## amorphous Pb57Si43 oxide
ML-r2SCAN+rVV10 results
remark: a learned potential made the glass
energy of formation ΔEf: -2.2 eV per atom

## amorphous yttrium-hydrogen (94 at.% Y and 6 at.% H, density 2.429 g/cm³)
ML-r2SCAN+rVV10 results
remark: a learned potential made the glass
energy of formation ΔEf: 0.1 eV per atom